Estimated by a model fitted to DFT

Within ML-predicted r2SCAN+rVV10, P-43m Cu3VS4(110) on R3c BiFeO3(11-20) is found to have an ideal work of separation (W_sep) of 1.1 J m-2.
Within ML-predicted r2SCAN+rVV10, orthorhombic Cu₂SnTe₃ (010) grown on cubic ZnS (110) (remark: this method failed a lab check: work of separation) is found to have an ideal work of separation (W_sep) of 0.2 J m-2.
tetragonal Ir₃Si (001) grown on hexagonal Hf (101̄0) was studied in ML-predicted r2SCAN+rVV10, where its ideal work of separation (W_sep) equals 5.9 J m-2.
Within ML-predicted r2SCAN+rVV10, hexagonal Ru (101̄1) grown on L12 VIr₃ (111) is found to have an ideal work of separation (W_sep) of 5.9 J m-2.
rhombohedral SbI₃ (0001) grown on tetragonal SrTiN₂ (001) was studied in ML-predicted r2SCAN+rVV10, where its ideal work of separation (W_sep) equals 0.5 J m-2.
Within ML-predicted r2SCAN+rVV10, P6/mmm BaAg5(11-21) on Pm-3m TbHg(100) is found to have an ideal work of separation (W_sep) of 2.2 J m-2.
hexagonal Sc₂O₂S (0001) grown on cubic GaSb (110) was studied in ML-predicted r2SCAN+rVV10, where its ideal work of separation (W_sep) equals 0.2 J m-2.
Within ML-predicted r2SCAN+rVV10, P63/mmc NiSb(10-11) on Im-3m Nb(100) is found to have an ideal work of separation (W_sep) of 3.7 J m-2.
orthorhombic Ta₅B₆ (010) grown on orthorhombic Ca₃GeO (121) was studied in ML-predicted r2SCAN+rVV10 (remark: this method failed a lab check: work of separation), where its ideal work of separation (W_sep) equals 1.8 J m-2.
γ′-Cu₃Al (100) grown on cubic PdCu₃ (111) was studied in ML-predicted r2SCAN+rVV10, where its ideal work of separation (W_sep) equals 3.7 J m-2.
tetragonal Fe₂B (001) grown on foordite SnNb₂O₆ (111̄) was studied in ML-predicted r2SCAN+rVV10 (remark: this method failed a lab check: work of separation), where its ideal work of separation (W_sep) equals 1.3 J m-2.
Within ML-predicted r2SCAN+rVV10, Pnnm NiSb2(010) on R-3m NaLuS2(10-14) (remark: this method failed a lab check: work of separation) is found to have an ideal work of separation (W_sep) of 0.4 J m-2.
Within ML-predicted r2SCAN+rVV10, Fm-3m YP(100) on Fm-3m K2Te(110) (remark: this method failed a lab check: work of separation) is found to have an ideal work of separation (W_sep) of 0.5 J m-2.
Within ML-predicted r2SCAN+rVV10, C15 YRh₂ (110) grown on cubic TiN (100) is found to have an ideal work of separation (W_sep) of 2.4 J m-2.
Within ML-predicted r2SCAN+rVV10, rhombohedral Y₂C (0001) grown on hexagonal Ta₅N₆ (0001) is found to have an ideal work of separation (W_sep) of 2 J m-2.
cubic VH₂ (111) grown on fluorite CaF₂ (111) was studied in ML-predicted r2SCAN+rVV10 (remark: this method failed a lab check: work of separation), where its ideal work of separation (W_sep) equals 0.4 J m-2.